Machine-learning estimates for materials that may not exist (not simulated directly)

With ML-HSE06 + SOC, we obtain for the junction between In₀.₁₂₅Al₀.₁₈₇₅Ga₀.₆₈₇₅N and ZnO on a (10−10) GaN substrate (remark: this method failed a lab check) a band offset CBM(second layer) − CBM(first layer) of -0.2 eV. Calculations on the junction between GaAs₁₋ₓSbₓ (x = 0.9375) and AlAs₁₋ₓSbₓ (x = 0.875) on a (001) In₀.₂₅Ga₀.₇₅Sb substrate with ML-HSE06 + SOC (remark: this method failed a lab check) yield a band offset CBM(second layer) − CBM(first layer) of 0.6 eV. Calculations on the junction between InAs and In₀.₃₁₂₅Al₀.₆₈₇₅As₀.₇₅Sb₀.₂₅ on a (001) GaSb substrate with ML-HSE06 + SOC (remark: this method failed a lab check) yield a band offset CBM(second layer) − CBM(first layer) of 0.9 eV. Calculations on InAs/Zn0.875Mg0.125S0.125Se0.875 on InAs(110) with ML-HSE06 + SOC (remark: this method failed a lab check) yield a band offset CBM(second layer) − CBM(first layer) of 0.5 eV. With ML-HSE06 + SOC, we obtain for Al0.375Ga0.625N/ZnO on In0.1875Ga0.8125N(0001) (remark: this method failed a lab check) a band offset CBM(second layer) − CBM(first layer) of -0.7 eV. Calculations on the junction between GaAs₁₋ₓSbₓ (x = 0.4375) and AlₓGa₁₋ₓSb (x = 0.125) on a (001) InP substrate with ML-HSE06 + SOC (remark: this method failed a lab check) yield a band offset CBM(second layer) − CBM(first layer) of 0.5 eV. With ML-HSE06 + SOC, we obtain for the junction between InₓGa₁₋ₓSb (x = 0.6875) and AlAs on a (110) InP substrate (remark: this method failed a lab check) a band offset CBM(second layer) − CBM(first layer) of 0.4 eV. Calculations on In0.5625Ga0.4375As/In0.1875Al0.8125As on InP(001) with ML-HSE06 + SOC (remark: this method failed a lab check) yield a band offset CBM(second layer) − CBM(first layer) of 0.8 eV. Calculations on In0.1875Al0.375Ga0.4375N/In0.0625Al0.9375N on In0.25Ga0.75N(0001) with ML-HSE06 + SOC (remark: this method failed a lab check) yield a band offset CBM(second layer) − CBM(first layer) of 1.0 eV. Calculations on the junction between InAs and InₓAl₁₋ₓP (x = 0.75) on a (001) InAs substrate with ML-HSE06 + SOC (remark: this method failed a lab check) yield a band offset CBM(second layer) − CBM(first layer) of 0.7 eV. Calculations on the junction between AlₓGa₁₋ₓAs (x = 0.375) and InₓAl₁₋ₓP (x = 0.875) on a (110) Ge substrate with ML-HSE06 + SOC (remark: this method failed a lab check) yield a band offset CBM(second layer) − CBM(first layer) of -0.3 eV. With ML-HSE06 + SOC, we obtain for the junction between In₀.₃₁₂₅Al₀.₅Ga₀.₁₈₇₅As and AlAs₁₋ₓSbₓ (x = 0.9375) on a (001) InSb substrate (remark: this method failed a lab check) a band offset CBM(second layer) − CBM(first layer) of 0.9 eV.